Surrogate-model predictions for real and hypothetical materials (not first-principles results):

With ML-DFT-r2SCAN, we obtain for CsO_x-inserted amorphous SiO2/HfO2 (remark: a learned potential made the glass; this method failed a lab check; the HfO2 is largely crystalline) a V_t shift of -2.185 V.

Calculations on amorphous SiO2/HfO2 with an oxide layer of 75% Ga and 25% Ce with ML-DFT-r2SCAN (remark: a learned potential made the glass; this method failed a lab check; the HfO2 is largely crystalline) yield a V_t shift of -0.109 V.

With ML-DFT-r2SCAN, we obtain for SiO2/HfO2 (amorphous, oxide dipole layer with Y/In = 75/25) (remark: a learned potential made the glass; this method failed a lab check; the HfO2 is largely crystalline) a V_t shift of -0.330 V.

With ML-DFT-r2SCAN, we obtain for SiO2/HfO2 (amorphous, oxide dipole layer with Mg/Sr = 50/50) (remark: a learned potential made the glass; this method failed a lab check; the HfO2 is largely crystalline) a V_t shift of -0.820 V.